These calculated values have been blurred a little, so none is exact

* polar orthorhombic HfO2, nearest-neighbor pair of an extra, interstitial hydrogen atom and an Al_Hf substitution: approximate HSE06 complex binding energy with E_F at mid-gap 1.19 eV